Estimates, from a fitted model

Columns: ML-estimated band gap E_g [eV]; ML-estimated total thermal conductivity [W/(m K)]; ML-estimated static dielectric constant ε(0); ML-estimated high-frequency dielectric constant
K₂.₇Rb₀.₃NbAs₂O₉ is 3.66 1.59 10.7 2.89
Ba₁.₇₅Ca₀.₂₅CuWO₆ is 2.45 2.33 21.3 4.73
SrCuAsO4 is 3.03 1.83 8.5 3.14
Se3N2 is 2.01 2.02 10.2 7.0
RbMnAsO₄ is 3.50 1.99 7.9 2.76
Sr₃Tb₂O₆ is 4.95 1.80 20.1 3.70
Cu₀.₉₃Hg₀.₀₆Cd₂.₀₉In₀.₉₃Se₄ is 1.03 2.29 11.1 7.2
Ga₁.₄Cu₀.₆Se₂.₆₅ is 1.54 3.24 10.6 7.4
Si₀.₉₆Se₀.₀₄O₂ is 7.76 4.82 4.71 2.37
Sn₂CsCu₃S₅ is 1.61 0.75 13.5 7.6
C2/m Ba2Cu2HfS5 is 1.55 0.86 19.9 6.7
Er(AlS₂)₃ is 3.05 1.53 13.1 5.5
Li₂As₄Cu₄O₁₅ is 2.85 3.55 8.1 3.32
CdKSe₃Y is 2.55 1.28 11.7 5.3
LiInTe₃O₈ is 3.98 1.25 17.7 4.13
Te₀.₃GaS₀.₇ is 2.15 4.60 9.8 7.3